Neural-network predictions (not simulated directly).

We ran ML-HSE06 hybrid DFT on amorphous Sb23Ga9Si7Se61 (remark: a learned potential made the glass) and found that its predicted gap without tail states is 2.16 eV.
We ran ML-r²SCAN+D3 on amorphous Sb11Si6Se83 (remark: a learned potential made the glass) and found that its predicted gap without tail states is 1.40 eV.